Machine-learning estimates, not calculations

## baddeleyite-type HfO2, one N atom in an interstitial position with one Sc atom in place of a host Hf atom as its nearest neighbour
ML-HSE06 results
remark: shallow levels aren't counted
0/-2 charge-state transition energy above the VBM: 2.9 eV